Neural-network predictions for materials that may not exist.

Fm-3m LiCl(100) on P63mc ZnO(11-20) / ML-r2SCAN+rVV10 (remark: this method failed a lab check) / work per unit area to separate the interface into two free surfaces 0.94 J m⁻²
orthorhombic AlSnO$_2$(BO$_3$) [Cmc2$_1$, No. 36], point defect Sn$_{Al}$ / ML-HSE06 hybrid DFT (remark: further charges may be stable) / trap level E$_t$ − E$_v$ (1+/0) 4.38 eV